Estimates, from a fitted model

- Mn3Nb6O11: ML-estimated highest phonon frequency ~ 594 cm-1